amorphous La52Sb37Ta11 oxynitride with 14% N
functional: ML-DFT-HSE06
remark: a learned potential made the glass
estimated band gap including tail states: 3.69 eV

tetragonal Na2MgGeS4 (I-4), point defect Mg_Na
functional: ML-r2SCAN with HSE06 band edges
remark: further charges may be stable
charge-state transition level (1+/0) referenced to the VBM: 3.03 eV

tetragonal SrRhPdGa2 (I-4m2)
functional: ML-DFT-r2SCAN
unscreened plasma frequency: 4.49 eV

SnO2 (100)/MgAl2O4 (110)
functional: ML-r2SCAN+rVV10 with HSE06 band edges
valence band offset ΔE_v (positive if lower in MgAl2O4): -0.41 eV

Sr2TaN3 (C2/c), (001) surface, from the bulk band edges
functional: ML-DFT-HSE06
ionization potential (IP): 4.88 eV

monoclinic BiSbS4 (C2/c), point defect V_Bi
functional: ML-DFT-HSE06
remark: further charges may be stable
charge-state transition level (1+/0) referenced to the VBM: 0.90 eV

Ca16Sc3Mn8Sn5 (P4/mmm)
functional: ML-DFT-r2SCAN
shear modulus of elasticity: 25.9 GPa

orthorhombic SrTm2O4 (Pnma), neutral point defect V_Tm, Tm-rich
functional: ML-DFT-r2SCAN
defect formation energy: 13.71 eV

K2Mg2UTe4 (C2/m)
functional: ML-DFT-HSE06
estimated bandgap: 1.23 eV

amorphous aluminum silicon yttrium oxide (Si/(Al+Si+Y) = 0.39, Y/(Al+Si+Y) = 0.06)
functional: ML-DFT-r2SCAN
remark: a learned potential made the glass
E_form: -3.07 eV/atom

orthorhombic Ca3In2N4 (P212121)
functional: ML-r2SCAN+rVV10
estimated bandgap: 1.18 eV

SiC2N4 (110)/SrO (100), coincidence cell 2
functional: ML-r2SCAN+rVV10 with HSE06 band edges
valence band offset ΔE_v (positive if lower in SrO): -1.75 eV